Machine-learning estimates, not calculations

| Compound | Case | Functional | Result |
|---|---|---|---|
| monoclinic HfO2 | F substituting for O and one Mn atom in an interstitial position side by side | ML-HSE06 | pair binding energy for a Fermi level at mid-gap -0.14 eV |
| α-Al2O3 | substitutional molybdenum on the aluminum sublattice beside lanthanum replacing an aluminum atom | ML-predicted HSE06 | stabilization energy of the pair in La_Al(0) + Mo_Al(-1) → La_Al–Mo_Al(-1) 0.43 eV |